Surrogate-model predictions

3C-SiC, Mg on the Si site paired with a Si vacancy in charge state -2
functional: ML-estimated HSE06
migration enthalpy: 4.26 eV